AuCaBr<sub>4</sub> in No. 14; ML-r2SCAN+rVV10 shifted to the HSE06 gap; birefringence Δn at 589 nm 0.86
Mn<sub>5</sub>YSr<sub>10</sub>Sb<sub>6</sub>O<sub>32</sub> in No. 121; ML-r2SCAN+U; volume per atom 13.0 Å^3/atom
Sn<sub>3</sub>Ni<sub>4</sub>O<sub>10</sub> in No. 164; ML-r2SCAN+U; vibrational free energy F<sub>vib</sub> at T = 298 K 43 meV per atom
Ni<sub>2</sub>Sc<sub>3</sub>Hf<sub>3</sub>Ba<sub>2</sub>Te<sub>14</sub> in No. 8; ML-r2SCAN+rVV10; density of states at the Fermi energy 0.201 per eV per atom